Formula  Symmetry  Functional  Remark  Result
bilayer LaTe2S  -  ML-r²SCAN+rVV10  this method failed a lab check  W_sep 0.381 J m-2
SrNb4S6 (001) surface  P4/mmm  an ML model of the study of adsorption in HSE06 (starting from r²SCAN's structures)  -  HSE06 adsorption energy of CO -0.62 eV
Ti3Nb2Mo  Cmmm  ML-DFT-r2SCAN  -  plasma frequency 4.54 eV
KBr (110)–W (110) interface  -  ML-r²SCAN+rVV10 with HSE06 band edges  -  Ec − EF at the interface 1.74 eV